Properties predicted by machine learning for real and hypothetical materials

## Ni5Nb4Ta6O20 (No. 166)
ML-r²SCAN+U results
mean electron mass: 2.76 electron masses

## SrSi2B2O8 (No. 2)
ML-r²SCAN+rVV10 results
mean electron mass: 0.55 electron masses